In place of calculations or measurements, all entries below give a machine-learned model's estimate of what the named method would yield. Some random noise has been added.

Here the work of separation for the Au(111)/KCl(001) (rock salt structure) interface with Cl at a dose of 8.6e14 cm^-2 (remark: not checked against measurements) is given by estimated r2SCAN as 0.3 J/m².
Density functional theory with estimated HSE06 puts the binding energy for the nearest-neighbour pair of B at an interstitial site and Ni occupying one Ge site in germanium (remark: all defects neutral) at about 2.6 eV.
Estimated r2SCAN predicts the work of separation (relaxed separated slabs minus the joined interface, per unit area, with the impurity on its preferred side) for MgF2(110) (rutile structure) coated with NiAl(110), with H at a dose of 5.1e14 cm^-2 at the boundary (remark: not checked against measurements) to be 0.14 J/m2.
Our estimated r2SCAN estimate of the best-site segregation energy (interface minus semiconductor interior) for one Al atom in an interstitial position at the junction of ScNi5 and SiGe(110) (remark: an idealized interface) is -2.6 eV.
With the estimated HSE06 functional, the trapping energy (energy released when the neutral cluster binds one more neutral interstitial) for a cluster of four Sn substituted next to a vacancy in Ge (Fd-3m) after capturing interstitial Al works out to 3.0 eV.
For the S_Si substitutional defect at an interface site in the Pd/SiGe(001) stack (remark: an idealized interface), the dopant segregation energy at the estimated r2SCAN level of theory is -2.3 eV.
In the case of the first-neighbour pair formed by an extra Ag atom between lattice sites and the Hf interstitial in Si (Fd-3m), the pair dissociation energy (energy needed to split the neutral pair into isolated neutral defects) from estimated HSE06 is about 1.2 eV.
Property: pairwise binding energy; system: Sb on the Te sublattice directly beside a single La atom replacing Zn in zinc-blende ZnTe (remark: all defects neutral); estimated HSE06 value: 1.7 eV.
Estimated HSE06 defect-pair binding energy for one Ta atom in an interstitial position in the first coordination shell of interstitial O in CdTe (F-43m) (remark: all defects neutral): about 4.3 eV.
At the estimated r2SCAN level, the bulk-to-interface transfer energy (dopant energy at the best interface site minus that in the semiconductor) for interstitial Cl in the interfacial region of Co (hcp)/Si(001) (remark: an idealized interface) is about -3.49 eV.
With the estimated HSE06 functional, the pairing energy (isolated neutral defects minus neutral pair, positive if bound) for a single Re atom replacing B immediately neighbouring substitutional Nb on the B site in bulk hexagonal BN works out to 1.78 eV.
At the estimated r2SCAN level, the work of separation (relaxed, with the impurity staying on whichever surface gives the lower energy) for a layer of W(110) on a substrate of rock salt-type TiC(110) with 10.7 atoms of C per square nanometre sandwiched between them (remark: not checked against measurements) is 3.7 J/m2.
The table lists the estimated HSE06 pair binding energy for the nearest-neighbour pair of a vacancy on the Hf sublattice and the W_Hf substitutional defect in Hf0.5Zr0.5O2 in hafnia's polar orthorhombic form, with Hf and Zr in alternate (001) planes (remark: all defects neutral) as 2.4 eV.
